Estimates for ideal, clean interfaces

YRh₂(110)/TaN(10-11) [P-62m] interface
functional: ML-estimated r2SCAN+rVV10
work of interfacial separation: 3.4 J m⁻²